scandium thiophosphate (C2/c), (1 1 0) slab by ML-r²SCAN+rVV10 -> surface energy 0.2 J/m²
Ta9V7CrSi13 (tantalum vanadium chromium silicide) (R3m), (0001) slab by ML-r²SCAN -> surface energy 2.3 J/m²
HgAl2Te3S (P1), (0 0 1) slab by ML-r²SCAN+rVV10 -> surface energy 0.5 J/m²
La4BS3 (I4/mmm), (1 0 0) slab by ML-PBEsol -> surface energy 0.7 J/m²
K3Au3As2 (R-3m), (0001) surface by ML-r²SCAN+rVV10 -> surface energy 0.4 J/m²
Ca-Mg-Ni compound Ca2MgNi2 (Immm), (0 0 1) slab by ML-r²SCAN -> surface energy 0.7 J/m²
BaYScTe2Se2 (P2/m), (0 0 1) slab by ML-r²SCAN+rVV10 -> surface energy 0.6 J/m²
Ca3InN (calcium indium nitride) (Pm-3m), (1 1 0) slab by ML-r²SCAN -> surface energy 0.8 J/m²
CuAlCl4 (P-42c), (310) surface by ML-r²SCAN+rVV10 -> surface energy 0.2 J/m²
mercury(II) telluride (R3m), (10-11) slab by ML-r²SCAN+rVV10 -> surface energy 0.3 J/m²
GaMoO2 (gallium molybdenum oxide) (P2/c), (1 2 0) slab by ML-r²SCAN -> surface energy 0.7 J/m²
Ag2CdTiSe4 (Pmn21), (230) surface by ML-r²SCAN+rVV10 -> surface energy 0.3 J/m²
Sc12AlCo4Te5 (scandium aluminum cobalt telluride) (Pmn2_1), (1 0 0) slab by ML-r²SCAN+rVV10 -> surface energy 1.0 J/m²
Ba3BiN2 (barium bismuth nitride) (Pmmn), (1 0 1) slab by ML-r²SCAN -> surface energy 0.4 J/m²
Sc2TiC2 (scandium titanium carbide) (P-4m2), (1 1 2) slab by ML-r²SCAN -> surface energy 1.7 J/m²
MgMoF8 (magnesium molybdenum fluoride) (P-1), (0 1 1) slab by ML-r²SCAN+rVV10 -> surface energy 0.2 J/m²